At the ML-r²SCAN+rVV10 level, double-layer GaCl2 (remark: this method failed a lab check) shows a work of adhesion (Wad) of 0.19 J m-2.
At the ML-r2SCAN meta-GGA level, an AlAs(10-10) slab [P6_3mc, hexagonal] (from the bulk band edges) shows an E_vac − E_VBM of 5.5 eV.